# A fitted model's guesses for materials that may not exist (not calculations)

We ran ML-r2SCAN meta-GGA on LaPd₃/GaN(0001) and found that its interfacial energy σ is 1.18 J m⁻².

When the (1 1 1) surface of MnNiSi [No. 216] is calculated with ML-r2SCAN meta-GGA, the γ_surf is 1.62 J m⁻².

We ran ML-r2SCAN+U on MgBaTiO₆ [No. 163] (remark: without LO-TO splitting) and found that its ω_max(Γ) is 856 1/cm.

We ran ML-r2SCAN+rVV10 with HSE06 band edges on Pnma NdRhO3(100) on R-3c PrAlO3(10-14) (remark: 4f levels left out) and found that its valence band offset (NdRhO₃ relative to PrAlO₃) is 1.38 eV.

When amorphous Co₆₆B₁₄Fe₁₄Ta₆ is calculated with ML-r2SCAN meta-GGA (remark: a learned potential made the glass), the density is 9.22 g/cm^3.

We ran ML-r2SCAN meta-GGA on the (2 1 1) surface of Y₂Ti₂O₇ [No. 227] and found that its H₂O adsorption energy using the regularized-restored SCAN (r²SCAN) functional is -1.25 eV.

When Cr(110) on top of 4H-type SiC(112̄0) is calculated with ML-r2SCAN+rVV10 with HSE06 band edges, the electron injection barrier is 1.35 eV.

We ran ML-r2SCAN meta-GGA on Zr3Be3Zn3CO2 [P4mm] and found that its plasma frequency is 3.81 eV.

We ran ML-r2SCAN meta-GGA on RbClO₄ [No. 216] and found that its hole effective mass m_h* is 7.1 m_e.

We ran ML-r2SCAN meta-GGA on a largely disordered LuTi electrode on a-ZrO₂, interfacial oxygen 7 nm⁻² (remark: a learned potential made the glass) and found that its unrelaxed work of separation is 4.38 J m⁻².

We ran ML-DD-RSH-CAM on a missing oxygen atom (VO) in Cu₂Ti₂O₅ [No. 8] (remark: further charges may be stable) and found that its donor level (1+/0) above E_v is 1.98 eV.

We ran ML-DD-RSH-CAM on Sb on Ho's site in HoSbTe3 [R3m] (remark: further charges may be stable; 4f levels left out) and found that its acceptor level (0/1-) above E_v is 0.92 eV.

When Pd₃Pt₂Sn₂ [No. 12] is calculated with ML-r2SCAN, quasi-harmonic to first order, the mean linear thermal expansion coefficient at 300 K from r2SCAN is 13.8 ppm/K.

When the (3 1 2̄) surface of Cs₃Ir₈O₁₆ [No. 12] is calculated with ML-GGA-PBEsol, the work function Φ is 4.05 eV.

We ran ML-HSE06 hybrid DFT on a missing lithium atom (VLi) in Li₂ZnSiSe₂S₂ [No. 5] (remark: further charges may be stable) and found that its acceptor level (0/1-) above E_v is 0.61 eV.

When La₃Mn₃Sn₃Au₁₁ [No. 156] is calculated with ML-r2SCAN meta-GGA, the average linear thermal expansion coefficient at 300 K is 15.4 ppm/K.

When the (210) surface of ScReAs [Pnma] is calculated with an ML model of the study of adsorption in HSE06 (starting from r2SCAN's structures), the H adsorption energy (HSE06) is -1.13 eV.

When the Cu host with F solute at T = 400 K is calculated with ML-r2SCAN meta-GGA, the free energy change per solute atom on segregation from the bulk to grain boundaries is -1.01 eV.

When C₁₆H₁₇NO₅ [No. 2] is calculated with ML-r2SCAN and r2SCAN+rVV10, the ε(0) is 4.08.

When GdPdZn₂ [No. 63] is calculated with ML-r2SCAN meta-GGA, the estimated VBM–CBM gap is 0.00 eV.

When Ba2CaGa6Cu2Ge8 [P6/mmm] is calculated with ML-r2SCAN meta-GGA, the modulus of rigidity is 34.9 GPa.

We ran ML-r2SCAN meta-GGA on HfMo [No. 74] and found that its plasma frequency is 5.34 eV.

We ran ML-r2SCAN+rVV10 on Zn3Ga8Cu9Te24 [Fm-3m] and found that its formation energy from the elements is -0.23 eV atom⁻¹.

We ran ML-HSE06 hybrid DFT on SrGe₂FeO₆ [No. 146] and found that its estimated VBM–CBM gap is 2.08 eV.